* Zn2AuGa4 (space group C2/m, No. 12): ML-r2SCAN reflectance (550 nm) 77.1 %
* LaNiS2 (space group P4/mmm): ML-r2SCAN+U interband ε2 (0.5 eV) 7.5
* Ca7Be7Hg2Te16 (space group Cc, No. 9): ML-r2SCAN+rVV10 hole density of states mass 1.10 m_e
* YMnPSe5 (space group C2/m): ML-r2SCAN+rVV10 estimated least direct gap 0.98 eV
* AgPaI6 (space group C2/m, No. 12): ML-r2SCAN+rVV10 shifted to the HSE06 gap Abbe number 6.6
* Rb3HoO5F2 (space group P6_3, No. 173): ML-r2SCAN electron mass (along c) 1.39 m_e
* cubic Si(100) covered by hexagonal NbB2(10-11), fit 2: ML-r2SCAN+rVV10 interface dipole -0.30 eV
* Na2CN2 (space group I4/mmm, No. 139): ML-r2SCAN mean longitudinal polar phonon 51.0 meV